crystal	space group	system	method	remark	result
holmium silver selenide (HoAgSe2)	#109	v_Ho center, growth conditions most conducive to defect formation	ML-r²SCAN with HSE06 band edges	further charges may be stable	E_form (E_F at midgap) -0.09 eV
CaTiSiO5	C2/c	Mn on Ti's site, in the growth that favours it most	ML-r²SCAN with HSE06 band edges	further charges may be stable	E_form (E_F at midgap) 0.18 eV
ordered Mg0.2Zn0.8Se	#82	Sr_Mg center	an ML model of the study of a defect (r²SCAN, against HSE06's band edges)	further charges may be stable	defect formation energy at mid-gap under the most favorable growth conditions 1.51 eV
Ruddlesden–Popper Ba3Zr2O7	-	K_Ba center, growth conditions most conducive to defect formation	ML-r²SCAN with HSE06 band edges	further charges may be stable	E_form (E_F at midgap) -0.44 eV
platinum selenide (PtSe)	#131	Br_Se center, growth conditions most conducive to defect formation	ML-r²SCAN with HSE06 band edges	further charges may be stable	E_form (E_F at midgap) 1.41 eV
ZnV2O6	Pbcn	interstitial Li	an ML model of the study of a defect (r²SCAN, against HSE06's band edges)	further charges may be stable	defect formation energy at mid-gap under the most favorable growth conditions 0.33 eV
MgAl2Se4	R-3m	Cu on Se's site, in the growth that favours it most	ML-r²SCAN+rVV10 with HSE06 band edges	further charges may be stable	E_form (E_F at midgap) 1.65 eV
calcium metagermanate (CaGeO3)	#14	Dy_Ca center, growth conditions most conducive to defect formation	ML-r²SCAN with HSE06 band edges	further charges may be stable	E_form (E_F at midgap) -0.76 eV
Ca4Al2Si2O11	#5	Mg_Al center, growth conditions most conducive to defect formation	ML-r²SCAN with HSE06 band edges	further charges may be stable	E_form (E_F at midgap) -0.65 eV
ordered Ga0.25Al0.75Sb	#215	Al_i center, growth conditions most conducive to defect formation	ML-r²SCAN+rVV10 with HSE06 band edges	further charges may be stable	E_form (E_F at midgap) 2.29 eV
Li4ThBi2Te	R-3m	interstitial Mg	an ML model of the study of a defect (r²SCAN, against HSE06's band edges)	further charges may be stable	defect formation energy at mid-gap under the most favorable growth conditions 0.85 eV
CaTeSe2	#227	Sb_Se center	an ML model of the study of a defect (r²SCAN+rVV10, against HSE06's band edges, with one trapped carrier's self-interaction removed)	further charges may be stable	defect formation energy at mid-gap under the most favorable growth conditions 1.68 eV
SrTh2B2O8	#166	O_i center, growth conditions most conducive to defect formation	ML-r²SCAN with HSE06 band edges	further charges may be stable	E_form (E_F at midgap) 1.07 eV
molybdenum dinitride (MoN2)	#181	Mn_Mo center	an ML model of the study of a defect (r²SCAN, against HSE06's band edges)	further charges may be stable	defect formation energy at mid-gap under the most favorable growth conditions 2.46 eV
Ruddlesden-Popper K3Zn2F7	-	In_Zn center, growth conditions most conducive to defect formation	ML-r²SCAN with HSE06 band edges	further charges may be stable	E_form (E_F at midgap) -0.20 eV
barium gold arsenide (Ba2AuAs)	#11	O_As center	an ML model of the study of a defect (r²SCAN+rVV10, against HSE06's band edges)	further charges may be stable	defect formation energy at mid-gap under the most favorable growth conditions 1.82 eV
calcium titanium nitride (Ca4TiN4)	#2	substitutional vanadium impurity at the Ti site, growth conditions most conducive to defect formation	ML-r²SCAN with HSE06 band edges	further charges may be stable	E_form (E_F at midgap) -0.78 eV
La3CuSiSe7	#173	v_La center, growth conditions most conducive to defect formation	ML-r²SCAN+rVV10 with HSE06 band edges	further charges may be stable	E_form (E_F at midgap) 1.26 eV
calcium lanthanum gallium sulfide (CaLaGa3S7)	#4	Si_S center, growth conditions most conducive to defect formation	ML-r²SCAN with HSE06 band edges	further charges may be stable	E_form (E_F at midgap) 2.60 eV
yttrium copper selenide (YCuSe2)	#12	F_Se center, growth conditions most conducive to defect formation	ML-r²SCAN with HSE06 band edges	further charges may be stable	E_form (E_F at midgap) 1.89 eV
Ag2BeGeSe4	#82	C_Se center, growth conditions most conducive to defect formation	ML-r²SCAN with HSE06 band edges	further charges may be stable	E_form (E_F at midgap) 3.57 eV
CuAu-ordered copper aluminium disulphide	-	Mg_Cu center, growth conditions most conducive to defect formation	ML-r²SCAN with HSE06 band edges	further charges may be stable	E_form (E_F at midgap) 0.83 eV
α-pentalithium aluminate	-	Mg_Al center, growth conditions most conducive to defect formation	ML-r²SCAN with HSE06 band edges	further charges may be stable	E_form (E_F at midgap) 0.23 eV
SrSiO3	Pm-3m	Al on Si's site	an ML model of the study of a defect (r²SCAN, against HSE06's band edges, with one trapped carrier's self-interaction removed)	further charges may be stable	defect formation energy at mid-gap under the most favorable growth conditions -1.69 eV